These calculated values have been blurred a little, so none is exact

| crystal | space group | case | functional | result |
|---|---|---|---|---|
| monoclinic HfO2 | P21/c | C_O substitutional defect immediately neighbouring the Mg-on-Hf substitution | approximate HSE06 | binding energy of the pair in charge state -4 -1.5 eV |
| 4H-SiC | - | scandium on the silicon site beside sulfur on the carbon site | approximate HSE06 | complex binding energy with E_F at mid-gap 1.68 eV |